Surrogate-model predictions

Task: estimate the ML-r2SCAN+rVV10 result for hexagonal NbN(10-12) on V<sub>3</sub>B<sub>4</sub>(001).
Answer: work of separation 5.36 J/m^2

Task: estimate the ML-r2SCAN+rVV10 result for PrHg(110) on NaCl(110) (remark: this method failed a lab check: work of separation).
Answer: work of separation 0.79 J/m^2